Machine-learned estimates follow: all values approximate what the named method would give, and none is a calculation or measurement. Some random noise has been added.

[ML-estimated r2SCAN] The bulk-to-interface segregation energy for a single H interstitial at the junction of Rh2Ge (Co2Si type) and SiGe(001) (remark: an idealized interface) is -1.6 eV.
The ML-estimated HSE06 data give the pair binding energy (neutral charge states, negative if unbound) for a complex of a single Sc interstitial and the S_O substitutional defect at nearest-neighbour separation in La2O3 as 0.24 eV.
For the binding energy (energy released when two neutral defects form a neutral pair) for P on the Si sublattice with the P-on-Si substitution as its nearest neighbour in SiGe, ordered as zinc blende (the real alloy is random), the ML-estimated HSE06 value is about 0.9 eV.
ML-estimated r2SCAN+rVV10 separation energy per unit area (after relaxation, impurity kept on the side that minimizes the energy) for Cu(001) on Ti-ended TiB2(0001) (aluminium diboride structure) with 6.3 atoms/nm² of H where the two meet (remark: this method has passed no lab check, and failed one on pairs that react): 3.21 J/m2.
The ML-estimated r2SCAN+rVV10 functional places the relaxed work of adhesion for the Au(001)/rock salt-type TiN(001) stack with 0.50 ML of F between the layers (remark: this method has passed no lab check, and failed one on pairs that react) at 0.5 J/m².
The defect-defect binding energy for the Au_Ge substitutional defect and In on the Ge sublattice in adjacent positions in the SiGe, ordered as zinc blende (the real alloy is random) lattice (remark: all defects neutral), according to ML-estimated HSE06, is 0.3 eV.
System: a complex of one vacancy and four Se on adjoining lattice sites in Ge (Fd-3m) after capturing interstitial vanadium; functional: ML-estimated HSE06; interstitial detachment energy (cost of moving the added interstitial far from the cluster, all species neutral): 1.6 eV.
Modelling SiGe, ordered as zinc blende (the real alloy is random) with the S_i defect sitting right next to a single H interstitial (remark: all defects neutral) with ML-estimated HSE06, one finds that the pair binding energy is 0.81 eV.
If you need the film-substrate work of separation (including relaxation, with the impurity remaining on the surface where it is more stable) for the Ir(111)/ruthenium diboride-type RuB2(110) junction incorporating N impurities at 9.1e14 cm⁻² (remark: this method has passed no lab check, and failed one on pairs that react), ML-estimated r2SCAN+rVV10 gives 1.59 J/m².
The relaxed separation energy per unit area for a layer of Ru(0001) on a substrate of B-ended VB2(0001) (aluminium diboride structure) with O impurities at 9.3e14 cm⁻² sandwiched between them (remark: this method has passed no lab check, and failed one on pairs that react), according to ML-estimated r2SCAN+rVV10, is about 1.4 J/m2.
In this work, the pairing energy (isolated neutral defects minus neutral pair, positive if bound) for the defect formed when the V_Ge defect captures the Ni_i defect in germanium at the ML-estimated HSE06 level is 3.23 eV.
Method: ML-estimated HSE06; property: overall cluster binding energy (all species neutral, positive when more stable than the fully separated parts); structure: a dopant-vacancy complex of composition AlP3V in Si (Fd-3m); value: 6.66 eV.
The predicted bulk-to-interface segregation energy for the Mg_Si substitutional defect at the buried interface of PdH (relaxed from COD 1539199)-covered Si(111) (remark: an idealized interface), using ML-estimated r2SCAN, is -3.4 eV.
The value we adopt for the ML-estimated HSE06 stepwise interstitial binding energy of Ge (Fd-3m) containing a single Pd interstitial attached to a dopant-vacancy complex of composition SV (remark: all defects neutral) is 3.2 eV.
Note on CoSi2 (fluorite type) on SiGe(001) with an interstitial Ag atom at the interface (remark: an idealized interface): solute segregation energy (energy with the dopant at its preferred interface site less that with it in the semiconductor) with ML-estimated r2SCAN is -2.1 eV.
This section concerns a complex of N substituting for Te and an interstitial S atom at nearest-neighbour separation in zinc-blende CdTe, whose association energy (energy released on pairing, with all species neutral) in ML-estimated HSE06 is 1.47 eV.
Estimated binding energy (cost of moving the two defects far apart, all species neutral) for one Ta atom in place of a host Ge atom adjacent to an interstitial S atom in SiGe, ordered as zinc blende (the real alloy is random) (ML-estimated HSE06): 1.3 eV.
